Compound & Symmetry & Case & Method & Remark & Result \\
\hline
Ga₄Mg₄Sm₃ & Immm & (121) surface & ML-r²SCAN & - & work function 3.75 eV \\
a-Hf₂₃.₆La₆Y₂.₈Al₂.₈O₆₄.₇ & - & - & ML-r2SCAN+rVV10 & a learned potential made the glass & density 8.14 g/cm³ \\
a-Si₂₈Y₃.₈Hf₃.₄P₃.₁O₃₂.₇N₂₉ & - & - & ML-r2SCAN+rVV10 & a learned potential made the glass & Young's modulus 141 GPa \\
K₃S₄Sc₃Te₄Ti & Pm & neutral S vacancy defect (VS), S-rich & ML-r2SCAN+rVV10 & - & formation energy 4.03 eV \\
amorphous Ge25Ga19Ca12S44 & - & - & ML-r²SCAN & a learned potential made the glass & static dielectric constant 16.4 \\
amorphous Zn69As31 oxide & - & - & ML-r2SCAN+rVV10 & a learned potential made the glass & formation energy -1.64 eV/atom \\
a-Ti₂₅.₃Zr₈O₆₆.₇ & - & - & ML-r2SCAN+rVV10 & a learned potential made the glass & density 4.35 g/cm³ \\
amorphous arsenic-antimony-tellurium-sulfur (16 at.% As, 6 at.% Sb, 11 at.% Te and 67 at.% S) & - & - & ML-r2SCAN+rVV10 & a learned potential made the glass & formation energy 0.02 eV/atom \\
La0.5Y0.5Al0.5Ga0.5O3/KTa0.75Nb0.25O3 on SrTiO3(001) & - & - & an ML model of a dielectric-dependent hybrid + SOC & this method failed a lab check & hole barrier from the first layer into the second -0.06 eV \\
La₂SSe₂ & Cmc2₁ & - & ML-r2SCAN+rVV10 & without LO-TO splitting & highest zone-center phonon 272 cm⁻¹ \\
a-Si₂₆.₈Lu₅.₈Ti₁.₇O₆₅.₇ & - & - & ML-r²SCAN & a learned potential made the glass & static dielectric constant 5.66 \\
monolayer MoSe2 on NbS2 & - & - & ML-r2SCAN+rVV10 & - & unrelaxed work of separation 0.36 J/m² \\